# ML estimates for possibly hypothetical materials

When amorphous Ge26W11Se63 is calculated with ML-r2SCAN+rVV10 (remark: a learned potential made the glass), the mean bond length ⟨d⟩ is 2.406 angstrom.
When ScTiIrW (P4/mmm, no. 123) is calculated with ML-DFT-r2SCAN, the ρλ along the worst axis is 11.5 ×10⁻¹⁶ Ω m².
We ran ML-r2SCAN with HSE06 band edges on a Ni$_{In}$ center in LuIn$_3$O$_6$ (C2, no. 5) (under the most favorable growth conditions for the defect) (remark: further charges may be stable) and found that its formation energy (charge -1, Fermi level at VBM) is 3.22 eV.
We ran ML-r2SCAN+rVV10 on amorphous tin-germanium-antimony-tellurium (15 at.% Sn, 40 at.% Ge, 9 at.% Sb and 36 at.% Te) (remark: a learned potential made the glass) and found that its mean coordination is 3.2.
We ran ML-DFT-r2SCAN on Sc$_8$ZnNi$_2$ (C2/m, no. 12) and found that its shear sound velocity is 2.74 km s⁻¹.
We ran ML-r2SCAN+rVV10 on LaMoPb3O6 (Pm) and found that its largest local moment is 1.10 μ_B.
When P-3m1 CaMg2Bi2(0001) on Pnma Ca2Sn(001) is calculated with ML-r2SCAN+rVV10 with HSE06 band edges, the conduction band offset (film relative to the substrate) is 0.01 eV.
We ran ML-DFT-r2SCAN on RuSeGe (Fdd2) and found that its ρ$_{calc}$ is 8.22 g/cc.